# Neural-network predictions for possibly hypothetical materials (not simulated directly)

With ML-DFT-r2SCAN, we obtain for YScTi<sub>2</sub>S<sub>4</sub> (Fmm2, No. 42) a C<sub>abs</sub>/V of a small sphere in water (700–1350 nm) of 6.4 μm²/μm³.
With ML-r²SCAN+rVV10, we obtain for Au<sub>2</sub>NiIrSi<sub>2</sub> (Fd-3m, No. 227) an A^U of 1.0.
With ML-DFT-r2SCAN, we obtain for Sr<sub>2</sub>RuAlN (P4/mmm, No. 123) a volume of 22 Å3/atom.
With ML-r²SCAN+rVV10 shifted to the HSE06 gap, we obtain for C15H10Br4O2 (P-1) a direct-transition absorption onset at α = 10 × 10⁴ cm⁻¹ of 4.2 eV.
Calculations on Na<sub>12</sub>UN<sub>6</sub> (R-3, No. 148) with ML-r²SCAN shifted to the HSE06 gap yield an ideal PCE at 0.5 μm absorber thickness (direct transitions only) of 18 %.
Calculations on Na2BiGaO6 (P21/c) with ML-DFT-r2SCAN yield a volume of 12 Å3/atom.
With ML-DFT-r2SCAN, we obtain for Ti<sub>2</sub>CrFeSn<sub>2</sub>O<sub>8</sub> (P2<sub>1</sub>3, No. 198) a volume of 13 Å3/atom.
With ML-DFT-r2SCAN, we obtain for V<sub>3</sub>Cr<sub>2</sub>Pd (P2<sub>1</sub>/c, No. 14) a theoretical density of 7.4 g/cm^3.
Calculations on NiPt<sub>3</sub>Ga<sub>4</sub> (P2/m, No. 10) with ML-DFT-r2SCAN yield a theoretical density of 13 g/cm^3.
With ML-DFT-r2SCAN, we obtain for BaIn<sub>2</sub>H (P3m1, No. 156) a volume of 27 Å3/atom.
Calculations on YGa<sub>6</sub>/InP(001) with ML-r²SCAN with HSE06 band edges (remark: this method failed a lab check) yield a barrier height Φ<sub>Bp</sub> of 1.2 eV.
With ML-r²SCAN+U, we obtain for La<sub>2</sub>NbO<sub>5</sub> (P4<sub>2</sub>/mnm, No. 136) an average phonon frequency ⟨ω⟩ of 297 1/cm.